Estimated by a model fitted to DFT

zinc-blende InP, first-neighbour pair formed by one O atom in place of a host P atom and a single F atom replacing P by ML-HSE06 → binding energy for E_F pinned at the conduction band's bottom 0.73 eV